* MnCrF7 (P-1): ML-r2SCAN+U effective mass (holes) 8.6 m_e